Estimates, from a fitted model

For each compound: ML-estimated enthalpy of formation [eV/atom]; ML-estimated volume per atom V₀ [Å³]; ML-estimated bulk modulus [GPa]; ML-estimated rigidity modulus [gigapascals]
LaNb₀.₆Sb₀.₄O₄ | -3.12 14.00 120 52
InMn | -0.02 18.13 64 38.9
H2PbO3 | -0.96 10.32 71 29.7
TiAlMo | -0.35 15.82 150 76
Ce3Co6Si7C | -0.68 14.86 140 84
CsTcO4 | -1.78 20.6 17 7.7
H₂N | -0.13 7.92 12 6.8
ZnCo | -0.11 12.38 150 61
Cr₄Sb₃ | -0.06 18.43 72 44.2
Cs₁₁Al₃Ni₂I₆Cl₁₈ | -1.83 34.9 14 6.3
RbBaF₃ | -3.64 22.0 38 17.4
Al2TiO4Cl2 | -2.98 14.72 65 43.6
Cs₃AuSe₂ | -1.10 43.0 14 5.6
Hg₃N₂ (mercury(II) nitride) | 0.44 18.41 59 19.0
Rb₅PSeO₄ | -2.03 24.6 24 10.2
CuH6O7W | -1.30 9.41 42 23.5
OF₂ (oxygen difluoride) | -0.01 14.65 4.4 3.90
Rb₂C₂S₄ | -0.57 26.1 14 6.0
Cu₃Ga₂(SiO₄)₃ | -2.23 10.19 150 72
Ti3Pd4 | -0.59 15.38 160 39.6
CuSe₂Br₂O₆ | -0.62 17.95 17 9.5
LaIS (No. 129) | -2.21 31.8 38 18.8
TlW₃ | 0.38 16.73 230 102
PdBr | -0.36 22.7 32 11.5